compound & space group & method & workfunction [eV] \\
\hline
Ti4NbTe8(110) surface & Cm & ML-r²SCAN+rVV10 & 4.80 \\